Surrogate-model predictions

low quartz (SiO2), extra, interstitial beryllium atom beside beryllium substituting for silicon
functional: ML-estimated HSE06
fixed-charge binding energy for Be_Si(-2) + Be_i(+2) → Be_Si–Be_i(0): 4.61 eV

wurtzite GaN, Ga monovacancy paired with Li substituting for Ga at nearest-neighbour distance
functional: estimated HSE06
complex binding energy, Li_Ga(-2) + v_Ga(-1) → Li_Ga–v_Ga(-3): -0.49 eV

m-HfO2, first-neighbour pair formed by a single Cr interstitial and the Ti_Hf substitutional defect
functional: ML-estimated HSE06
binding energy in the neutral charge state: 0.95 eV